Machine-learning estimates, not calculations

Calculations on Pt interstitial migration in rutile germanium(IV) oxide (net charge 0) with surrogate r2SCAN yield a migration barrier of 0.68 eV.